{"compound": "AgCu2V6Se12", "space_group": "P4/nmm, tetragonal", "method": "ML-DFT (r2SCAN)", "ρ(300 K) [μΩ·cm]": 183}
{"compound": "Fe12Er2H3", "space_group": "Cm, monoclinic", "method": "ML-DFT (r2SCAN)", "ρ(300 K) [μΩ·cm]": 42.6}